Within ML-DFT-r2SCAN, crystalline titanium nitride on top of amorphous alumina, with 4.5 O/nm² at the interface (remark: a learned potential made the glass) is found to have an ideal work of separation with unrelaxed surfaces of 4.01 J/m2.